Estimates for ideal, clean interfaces

film of fcc Au(110) on orthorhombic TiGe2(010) by ML-estimated r2SCAN+rVV10 -> work of separation W_sep 2.31 J m⁻²
film of tetragonal MgF2(110) on β-PbF2(110) by ML-estimated r2SCAN+rVV10 -> work of separation W_sep 0.52 J m⁻²
film of AlB2-type ThNi2(10-10) on cubic Mo3Ga(110) by ML-estimated r2SCAN+rVV10 -> work of separation W_sep 5.38 J m⁻²
P6/mmm YSi2(11-20) on I-4 ZnGa2S4(100) by ML-estimated r2SCAN+rVV10 (remark: this method failed a lab check: work of separation) -> work of separation W_sep 0.52 J m⁻²